Neural-network predictions for real and hypothetical materials (not calculations):

[ML-HSE06+SOC] junction between InxGa1−xP (x = 0.875) and InAs1−xPx (x = 0.6875), strained to GaAs (001) (remark: this method failed a lab check): valence band offset (In0.875Ga0.125P relative to InAs0.3125P0.6875) = -0.3 eV
[an ML model of a learned potential] SiO2-Y2O3-WO3 glass (molar ratio 75.7:13:11.3): mass density ρm = 3.2 g/cm3